These calculated values have been blurred a little, so none is exact.

Entry for Cu(001) on an Al-terminated Ti3AlC2(0001) substrate: approximate r²SCAN+rVV10 work of separation = 3.64 J/m².
The approximate r²SCAN with HSE06 band edges data give the Schottky barrier height for electrons for Cr3Si on Si(001), with segregated W (remark: this method failed its lab check) as about 0.81 eV.
Density functional theory with approximate HSE puts the (2+/1+) double donor level above the valence band for the Sr-Zr pair (Sr_{Hf}–Zr_{Hf}) in ferroelectric orthorhombic HfO2 (remark: the host may rearrange around Sr_Hf–Zr_Hf(+2); the host may rearrange around Sr_Hf–Zr_Hf(+1)) at 0.47 eV.
The approximate r²SCAN functional places the segregation energy relative to bulk silicon for Zn_Ge or Zn_Si at the Si0.75Ge0.25/Si(110) interface (1.19×10¹⁴ cm⁻²) (remark: the alloy is an ordered stand-in) at about -0.22 eV.
If you need the (2-/3-) triple acceptor level below the conduction band for the Ta-vacancy pair (Ta_{Mo}–Va_{Mo}) in 2H-MoS2 (#194) (remark: Ta_Mo–v_Mo(-3) may not be converged), approximate HSE gives 0.30 eV.
The value we adopt for the approximate r²SCAN+rVV10 Wad (unrelaxed) of an In(001) contact to WSSe monolayer (Se side down) is about 0.59 J/m².
